Machine-learning estimates, not calculations

| formula | symmetry | case | method | result |
|---|---|---|---|---|
| GaN | - | interstitial Co atom [0], wurtzite | ML-predicted r2SCAN | long-range migration barrier 0.71 eV |
| InP | - | interstitial W atom in charge state +6, zinc-blende | ML-estimated r2SCAN | migration barrier 2.67 eV |
| GaP | F-43m | vacancy-mediated C diffusion, zinc-blende, on P's site, paired with a vacancy of P, charge 0 | estimated HSE06 | migration enthalpy 2.71 eV |
| AlAs | F-43m | interstitially diffusing Te in charge state 0, zinc-blende | ML-predicted r2SCAN | migration energy 1.09 eV |
| SnO2 | - | Ge in interstitial configuration in the +2 charge state, rutile | ML-estimated r2SCAN | hopping barrier for long-range diffusion 1.11 eV |
| zinc-blende ZnSe | - | Ti in interstitial configuration [+1] | ML-estimated HSE06 | diffusion barrier 1.38 eV |
| ZrO2 | P21/c | As_O + V_O complex [+1], monoclinic | estimated HSE06 | hopping barrier for long-range diffusion 2.65 eV |
| TiO2 | - | interstitial Mn atoms in charge state +2, rutile | ML-predicted r2SCAN | activation energy for migration 1.07 eV |
| SiC | - | vacancy-mediated Sn_C (V_C partner) [0], 4H | estimated HSE06 | kinetic barrier to long-range diffusion 4.86 eV |
| BeO | P63mc | Be-site Hf with an adjacent Be vacancy in the -2 charge state, wurtzite | ML-estimated r2SCAN | hopping barrier for long-range diffusion 2.54 eV |
| HfO2 | P21/c | P on Hf moving with a neighbouring V_Hf, q = -3, monoclinic | ML-estimated HSE06 | kinetic barrier to long-range diffusion 4.65 eV |
| YOF | - | diffusing Cr interstitials with charge +2, rhombohedral | estimated HSE06 | migration barrier 1.85 eV |
| LaAlO3 | - | mobile interstitial Sn carrying total charge +4, rhombohedral | surrogate HSE06 | migration enthalpy 2.16 eV |
| YF3 | - | N_F + V_F complex [-1], orthorhombic | surrogate r2SCAN | migration enthalpy 0.91 eV |
| zinc-blende GaAs | - | diffusing W interstitials in the +2 charge state | ML-estimated r2SCAN | activation energy for migration 1.37 eV |
| fluorite CaF2 | - | B on Ca moving with a neighbouring V_Ca [-1] | ML-predicted r2SCAN | migration energy 1.5 eV |